# ML estimates for real and hypothetical materials (not calculations)

With ML-DFT-r2SCAN, we obtain for a (021)-oriented surface of Rh6GaAl5 (space group Cmmm, #65) a work function Φ of 4.50 eV. With ML-DFT-r2SCAN, we obtain for Ba3UO6 (space group R-3, #148) (remark: without LO-TO splitting) a highest Γ-point phonon frequency of 680 1/cm. With ML-DFT-r2SCAN, we obtain for crystalline Tl3MoN4/a-Al2O3, with 7 interfacial O atoms per nm² (remark: a learned potential made the glass) an unrelaxed work of separation of 2.18 J m-2. With ML-DFT-HSE06, we obtain for Ni on the Ca site in CaSiO3 (calcium metasilicate) (space group R-3, #148) (remark: further charges may be stable) a transition level ε(0/+1) measured from the VBM of 0.97 eV.